Estimates for ideal, clean interfaces

R-3m LiRhO2(0001)/Fm-3m rubidium iodide (100) stack | estimated r²SCAN+rVV10 | work of separation: 0.61 J/m²
Pnma titanium monosilicide (210)/I-42d CuBSe2(110) stack | estimated r²SCAN+rVV10 (remark: this method failed a lab check: work of separation) | work of separation: 1.08 J/m²
Fm-3m gold(111)/I41/amd tin(110) stack | estimated r²SCAN+rVV10 | work of separation: 1.81 J/m²
I-42d cadmium tin phosphide (100)/Pm-3m strontium zirconate (100) stack | estimated r²SCAN+rVV10 | work of separation: 0.6 J/m²
Fd-3m YPt2(110)/I-42m copper zinc germanium sulfide (001) stack | estimated r²SCAN+rVV10 (remark: this method failed a lab check: work of separation) | work of separation: 1.87 J/m²
R-3m RbDyO2(10-11)/P21/c lanthanum vanadate (010) stack | estimated r²SCAN+rVV10 | work of separation: 1.14 J/m²
P-3m1 Nd2O2S(0001) on P-31m SrSb2O6(10-11) | estimated r²SCAN+rVV10 | work of separation: 1.54 J/m²
Fm-3m rhodium(100)/F-43m zinc sulfide (110) stack | estimated r²SCAN+rVV10 (remark: this method failed a lab check: work of separation) | work of separation: 2.29 J/m²
P63/m Nb3Se4(10-10)/Pnma scandium aluminate (001) stack | estimated r²SCAN+rVV10 (remark: this method failed a lab check: work of separation) | work of separation: 1.37 J/m²
Pm-3m CuAu3(111)/P63/mmc titanium(0001) stack | estimated r²SCAN+rVV10 | work of separation: 4.39 J/m²
Pm-3m LaCd(100)/Fd-3m germanium(100) stack | estimated r²SCAN+rVV10 (remark: this method failed a lab check: work of separation) | work of separation: 3.63 J/m²
Pm-3m SrTl(110) on Pm-3m Ca3SnO(110) | estimated r²SCAN+rVV10 (remark: this method failed a lab check: work of separation) | work of separation: 0.8 J/m²
Pm-3n Nb3Te(110)/Fm-3m neodymium nitride (100) stack | estimated r²SCAN+rVV10 (remark: this method failed a lab check: work of separation) | work of separation: 2.49 J/m²
Fm-3m mercuric fluoride (100)/Pnnm ruthenium diarsenide (101) stack | estimated r²SCAN+rVV10 | work of separation: 2.1 J/m²
I4/mcm dicobalt boride (101)/Fm-3m mercuric fluoride (110) stack | estimated r²SCAN+rVV10 (remark: this method failed a lab check: work of separation) | work of separation: 2.41 J/m²
Fm-3m Pt(110) on Pm-3m HoHg(100) | estimated r²SCAN+rVV10 | work of separation: 5.43 J/m²
Pnma diniobium carbide (201)/Pnma cobalt monoboride (001) stack | estimated r²SCAN+rVV10 | work of separation: 4.78 J/m²
R-3m copper aluminum oxide (01-12)/P21/c SrBiO3(010) stack | estimated r²SCAN+rVV10 | work of separation: 1.6 J/m²
Si-terminated cobalt monosilicide (111)/cobalt(0001) interface | estimated r²SCAN+rVV10 (remark: this method has passed no lab check, and failed one on pairs that react) | work of separation: 3.93 J/m²
P63/mmc Ta2AlC(0001)/Pm-3m PrHg(110) stack | estimated r²SCAN+rVV10 | work of separation: 2.92 J/m²
F-43m ErAuSn(110) on P-4m2 AlGaAs2(112) [zincblende (110)] | estimated r²SCAN+rVV10 | work of separation: 1.47 J/m²
Pnma dinickel silicide (100)/C2/m niobium diantimonide (001) stack | estimated r²SCAN+rVV10 | work of separation: 3.37 J/m²
Fm-3m InTe(100) on Fm-3m La(111) | estimated r²SCAN+rVV10 | work of separation: 2.08 J/m²
Pm-3m TmMg(100) on Pnma NiGe(011) | estimated r²SCAN+rVV10 | work of separation: 3.27 J/m²